tetragonal rubidium mercury selenide (Rb$_{2}$HgSe$_{2}$) in I4/mmm was studied in ML-r2SCAN+rVV10, where its highest phonon frequency equals 269 cm-1.